Surrogate-model predictions

Compound	Functional	Remark	Work per unit area to separate the interface into two free surfaces [J/m2]
face-centered cubic Ag(100)/cubic ZrMo2(111)	ML-estimated r2SCAN+rVV10	-	3.01
monoclinic Ga4GeO8(001)/tetragonal CuBSe2(110)	ML-estimated r2SCAN+rVV10	-	0.92
orthorhombic Ba2ZnSb2(110)/TiO2(110) (P4_2/mnm)	ML-estimated r2SCAN+rVV10	-	0.78
Pnma BaCl2(100) on P42/mnm Bi2MgO6(100)	ML-estimated r2SCAN+rVV10	-	0.8
anti-Ruddlesden-Popper Ca4P2O(001)/orthorhombic InBr(010)	ML-estimated r2SCAN+rVV10	-	0.75
Fm-3m CoSi2(110) on Pm-3m YbHg(100)	ML-estimated r2SCAN+rVV10	-	2.94
orthorhombic LaScO3(001)/tetragonal CuInS2(110)	ML-estimated r2SCAN+rVV10	-	1.12
NaCl-type ThSe(100)/orthorhombic FeAl3Si2(001)	ML-estimated r2SCAN+rVV10	-	2.23
trigonal InSiTe3(0001)/rhombohedral KYS2(0001)	ML-estimated r2SCAN+rVV10	-	0.33
tetragonal HfSiS(001)/rhombohedral PdCoO2(01-15)	ML-estimated r2SCAN+rVV10	-	1.71
α-Al(100)/orthorhombic MoP2(010)	ML-estimated r2SCAN+rVV10	-	1.64
monoclinic Ti8Se3(20-1)/α-Pt2Si(112)	ML-estimated r2SCAN+rVV10	-	4.34
tetragonal CaMoO4(112)/monoclinic LuTaO4(010)	ML-estimated r2SCAN+rVV10	-	1.06
Fm-3m Al(100) on Pa-3 RuSe2(100)	ML-estimated r2SCAN+rVV10	this method failed a lab check: work of separation	1.47
P6/mmm YCo5(0001) on Pm-3m TmAu(111)	ML-estimated r2SCAN+rVV10	-	3.79
antifluorite Rh2P(111)/hexagonal TaS2(0001)	ML-estimated r2SCAN+rVV10	-	1.37
hexagonal Hf(10-10)/rhombohedral MgPdF6(01-12)	ML-estimated r2SCAN+rVV10	this method failed a lab check: work of separation	7.92
hexagonal Hf5Ge3(0001)/cubic GaAs(111)B	ML-estimated r2SCAN+rVV10	this method failed a lab check: work of separation	2.81
tetragonal TiGa3(112)/body-centered tetragonal In(110)	ML-estimated r2SCAN+rVV10	-	1.48
P63/mmc Lu(0001) on C2/m TaAs2(10-1)	ML-estimated r2SCAN+rVV10	-	3.19
cubic Cu3NbS4(100)/cubic MgS(100)	ML-estimated r2SCAN+rVV10	-	0.85
trigonal GeO2(10-11)/orthorhombic RuSb2(101)	ML-estimated r2SCAN+rVV10	-	1.79
TiO2(101) (P4_2/mnm)/tetragonal GeO2(110)	ML-estimated r2SCAN+rVV10	-	1.05
α-W(110)/CsCl-type TlCl(100)	ML-estimated r2SCAN+rVV10	this method failed a lab check: work of separation	0.5
Fm-3m Ir(100) on P4/mmm FePt(100)	ML-estimated r2SCAN+rVV10	-	5.78
cubic Ca(111)/bcc Na(110)	ML-estimated r2SCAN+rVV10	-	0.69
cubic ZrMo2(100)/orthorhombic Ti9Se2(010)	ML-estimated r2SCAN+rVV10	-	3.35
bcc Mo(111)/cubic Pd13Te3(111)	ML-estimated r2SCAN+rVV10	-	4.78
orthorhombic PdSi(101)/monoclinic Nb6C5(110)	ML-estimated r2SCAN+rVV10	-	3.16
orthorhombic LaRh(010)/TiO2(101) (P4_2/mnm)	ML-estimated r2SCAN+rVV10	this method failed a lab check: work of separation	1.51
tetragonal CdZnTe2(001) [zincblende (100)]/cubic BaO(100)	ML-estimated r2SCAN+rVV10	-	0.68
rhombohedral Ti2O3(0001)/cubic YPt3(111)	ML-estimated r2SCAN+rVV10	-	2.74